Task: estimate the ML-r2SCAN+rVV10 result for Fm-3m K<sub>2</sub>SiF<sub>6</sub>(110)/Pm-3m KZnF<sub>3</sub>(110) (remark: this method failed a lab check).
Answer: W<sub>sep</sub> 0.54 J/m^2

Task: estimate the ML-r2SCAN+rVV10 result for Pm-3m ScAl<sub>3</sub>(111)/P2<sub>1</sub>3 ZrOS(110) (remark: this method failed a lab check).
Answer: W<sub>sep</sub> 1.26 J/m^2

Q: What does ML-r2SCAN+rVV10 give for R-3m BaGeF<sub>6</sub>(01-12)/I4/mcm Co<sub>2</sub>B(110) (remark: this method failed a lab check)?
A: The W<sub>sep</sub> is 0.80 J/m^2.

Q: What does ML-r2SCAN+rVV10 give for Fm-3m ThN(111)/P6<sub>3</sub>/mmc InGaO<sub>3</sub>(0001) (remark: this method failed a lab check)?
A: The W<sub>sep</sub> is 4.16 J/m^2.

Task: estimate the ML-r2SCAN+rVV10 result for Pmn2<sub>1</sub> WTe<sub>2</sub>(001)/Pmc2<sub>1</sub> AlGaN<sub>2</sub>(010) [wurtzite (10-10)] (remark: this method failed a lab check).
Answer: W<sub>sep</sub> 0.43 J/m^2

Q: What does ML-r2SCAN+rVV10 give for Pm-3m VTc(110)/R-3 Ba<sub>2</sub>BiSbO<sub>6</sub>(11-20) (remark: this method failed a lab check)?
A: The W<sub>sep</sub> is 2.81 J/m^2.

Q: What does ML-r2SCAN+rVV10 give for Ia-3 Ho<sub>2</sub>O<sub>3</sub>(110)/P6<sub>3</sub>/m LaBr<sub>3</sub>(10-10) (remark: this method failed a lab check)?
A: The W<sub>sep</sub> is 0.40 J/m^2.

Q: What does ML-r2SCAN+rVV10 give for Fm-3m Mg<sub>2</sub>Sn(111)/C2/m MgV<sub>2</sub>O<sub>6</sub>(001) (remark: this method failed a lab check)?
A: The W<sub>sep</sub> is 0.95 J/m^2.

Task: estimate the ML-r2SCAN+rVV10 result for Im-3m V(110) on I-4 BPO4(100) (remark: this method failed a lab check).
Answer: W<sub>sep</sub> 1.52 J/m^2

Q: What does ML-r2SCAN+rVV10 give for F-43m AlP(110) on Pnma Sb2Se3(100) (remark: this method failed a lab check)?
A: The W<sub>sep</sub> is 0.43 J/m^2.

Task: estimate the ML-r2SCAN+rVV10 result for Pm-3m Ca<sub>3</sub>BiN(110)/I-42d AgInS<sub>2</sub>(110) (remark: this method failed a lab check).
Answer: W<sub>sep</sub> 1.25 J/m^2

Q: What does ML-r2SCAN+rVV10 give for Fm-3m ScSe(100)/R-3c Al<sub>2</sub>O<sub>3</sub>(01-12) (remark: this method failed a lab check)?
A: The W<sub>sep</sub> is 0.91 J/m^2.